# Predictions of a model fitted to DFT for possibly hypothetical materials (not first-principles results)

We ran ML-r2SCAN meta-GGA on W2Au (space group P4/nmm) and found that its density ρ is 19.2 g cm⁻³.

When WC(11-20) covered by Hf$_{5}$Si$_{3}$(10-10) is calculated with ML-r²SCAN+rVV10, the ΔΦ (Hf$_{5}$Si$_{3}$ relative to WC) is -0.97 eV.